Estimates, from a fitted model

Columns: ML-estimated α_L [ppm/°C]; ML-estimated melting point [kelvins]; ML-estimated volume per atom [Å³]
NiSb2H12 | 25.8 318 11.9
tetragonal WSiS4 (I4_1/amd, no. 141) | 9.0 1385 20
MgSnO3 | 8.0 2241 11.1
AgBi5Se8 | 15.5 985 28
Pt0.87Rh0.13 | 9.1 1852 14.9
SnGa | 15.3 395 25
Zr0.75Ti0.25C0.87 | 7.2 3247 12.9
Mn1.88Rh0.12N0.636C0.204 | 14.4 1518 10.9